Machine-learning estimates, not calculations

monoclinic HfO2 [P21/c], Ta on Hf's site next to interstitial Na by ML-predicted DFT-HSE06 → E_b ((Ta_Hf–Naᵢ)•• formed from Ta_Hf• + Naᵢ•, positive if bound) -0.11 eV
β-Ga₂O₃, Coᵢ–Ge_Ga complex by ML-estimated DFT-HSE06 → E_b ((Ge_Ga–Coᵢ)••• formed from Ge_Ga• + Coᵢ••, positive if bound) -0.93 eV
β-Si3N4 [P63/m], C on N's site next to interstitial Na by ML-DFT-HSE06 (remark: shallow levels aren't counted) → double donor level (2+/1+) above E_v 0.39 eV
rutile TiO2 [P42/mnm], Ge on Ti's site next to Mn on Ti's site by surrogate DFT-HSE06 (remark: shallow levels aren't counted) → donor level (1+/0) above E_v 0.83 eV
zincblende SiGe [F4̄3m], N_Si–F_Ge complex, ordered alloy by estimated DFT-HSE06 → E_b ((F_Ge–N_Si)′ formed from F_Ge× + N_Si′, positive if bound) 2.14 eV
HfSiO4 [I41/amd], B on Si's site next to interstitial Fe by estimated DFT-HSE06 → E_b ((B_Si–Feᵢ)• formed from B_Si′ + Feᵢ••, positive if bound) 2.1 eV
GaN, Gaᵢ–O_N complex by ML-DFT-HSE06 (remark: shallow levels aren't counted) → donor level (1+/0) above E_v 2.78 eV
Si, Bi_Si–Al_Si complex by ML-predicted DFT-HSE06 → E_b (E_F = E_v + E_g/2, positive if bound) 0.67 eV